Estimated by a model fitted to DFT

| Compound | Theory | Remark | W_sep [J m⁻²] |
|---|---|---|---|
| Mo3Si (100) deposited on SrO (100) | ML-r2SCAN+rVV10 | this method failed a lab check: work of separation | 1.3 |
| MnPt (101) deposited on PmPo (100) | ML-r2SCAN+rVV10 | - | 2.1 |
| PdGa (100) deposited on Mn3Ga (001) | ML-r2SCAN+rVV10 | - | 2.8 |
| Pm-3m Ni3Si(100) on P63/mmc Zn(0001) | ML-r2SCAN+rVV10 | - | 3.7 |
| ZnTiO3 (0001) deposited on AgI (111)A | ML-r2SCAN+rVV10 | - | 0.5 |
| Fm-3m Co(100) on Pm-3m YB6(110) | ML-r2SCAN+rVV10 | - | 3.3 |
| Pm-3m RuAl(100) on P4/nmm LaCuOS(101) | ML-r2SCAN+rVV10 | this method failed a lab check: work of separation | 2.3 |
| LaPb3 (100) deposited on Mo3Si (100) | ML-r2SCAN+rVV10 | - | 2.8 |
| AlB2-type YSi2 (10-11) deposited on MoP (10-11) | ML-r2SCAN+rVV10 | - | 2.6 |
| LaPb3 (110) deposited on Co2Si (100) | ML-r2SCAN+rVV10 | - | 2.7 |
| Na3AgO2 (110) deposited on AgGaS2 (101) | ML-r2SCAN+rVV10 | - | 2 |
| Co2MnSi (110) deposited on TaRu (101) | ML-r2SCAN+rVV10 | - | 4.4 |